Surrogate-model predictions

formula & space group & case & method & remark & result \\
\hline
zinc-blende InP & F-43m & As on P's site next to Cd on In's site & ML-predicted HSE06 & - & neutral-state association energy 0.2 eV \\
silicon & - & complex of a Cr atom at an interstitial site and a F interstitial & estimated HSE06 & shallow levels aren't counted & depth of the +2/0 level below the CBM 0.9 eV \\
monoclinic ZrO2 & P21/c & S on O's site next to interstitial Cr & surrogate HSE06 & - & binding energy for all-neutral constituents 0.44 eV \\
α-Al2O3 & - & W substituting for Al in the first coordination shell of substitutional Li on the Al site & ML-estimated HSE06 & shallow levels aren't counted & ε(0/-1) referenced to the valence band edge 4.33 eV \\
polar orthorhombic HfO2 & - & Ta on the Hf sublattice immediately neighbouring an interstitial Be atom & ML-estimated HSE06 & shallow levels aren't counted & +3/+1 thermodynamic level below the CBM 2.01 eV \\
C & - & O on interstitial sites [0], diamond-cubic & ML-r2SCAN & - & migration barrier 3.29 eV \\
zinc-blende GaAs & - & Be_Ga substitutional defect paired with interstitial O at nearest-neighbour distance & ML-predicted HSE06 & - & binding energy (Fermi level at the conduction band's bottom) 0.35 eV \\
β-Si3N4 & P63/m & first-neighbour pair formed by one Mn atom in an interstitial position and In on the Si sublattice & ML-estimated HSE06 & - & binding energy for E_F pinned at mid-gap 0.92 eV \\